Crystal & Symmetry & Theory & Gap slope with pressure [meV/GPa] \\
\hline
La$_{7}$GdTi$_{6}$O$_{24}$ & P$\bar{1}$ & ML-r2SCAN & 5 \\
RbNaSnAs$_{2}$ & P$\bar{1}$ & ML-r2SCAN+rVV10 & 99 \\
Li4CrAsO6 & P4/mnc & ML-r2SCAN+U & 20 \\
NaSi$_{3}$SbS$_{8}$ & C2/m & ML-r2SCAN & -36 \\
RuO(PO4) & C2/c & ML-r2SCAN & 1 \\
Sr$_{2}$MnSnO$_{6}$ & Fm$\bar{3}$m & ML-r2SCAN+U & 46 \\
C12H12CdBr2N2 & C2/c & ML-r2SCAN+rVV10 & -91 \\
Sn$_{3}$As$_{4}$ & P$\bar{4}$3m & ML-r2SCAN & -9 \\
CoGe$_{4}$(SbO$_{4}$)$_{6}$ & R$\bar{3}$ & ML-r2SCAN+U & 37 \\
K$_{3}$Nb$_{3}$O$_{6}$(AlO$_{3}$)$_{2}$ & P$\bar{6}$2m & ML-r2SCAN & 24 \\
GaNb$_{3}$(PO$_{4}$)$_{6}$ & R3 & ML-r2SCAN+U & 36 \\
SrMn$_{6}$ReO$_{10}$ & P1 & ML-r2SCAN+U & -9 \\
Ba$_{2}$SrO$_{3}$ & Immm & ML-r2SCAN+rVV10 & -35 \\
Y$_{6}$PdBr$_{10}$ & P$\bar{1}$ & ML-r2SCAN+rVV10 & -111 \\
C$_{10}$H$_{11}$N$_{3}$O & Cc & ML-r2SCAN+rVV10 & -97 \\
Ca$_{2}$TaMnO$_{6}$ & Fm$\bar{3}$m & ML-r2SCAN+U & -23 \\
C4H7OSbScCl & P-1 & ML-r2SCAN+rVV10 & -102 \\
ZrSbSi2O7 & C2 & ML-r2SCAN+U & 5 \\
BaZnF$_{5}$ & P$\bar{1}$ & ML-r2SCAN & -23 \\
CaZnMo$_{2}$N$_{4}$ & P$\bar{3}$m1 & ML-r2SCAN & 10 \\
PbBi$_{2}$Nb$_{2}$O$_{9}$ & I4/mmm & ML-r2SCAN & -7 \\
Sr$_{4}$Sb$_{2}$SiS$_{11}$ & Cmc2$_{1}$ & ML-r2SCAN+rVV10 & -28 \\
Cs$_{2}$FrCeCl$_{6}$ & Fm$\bar{3}$m & ML-r2SCAN+U & -9 \\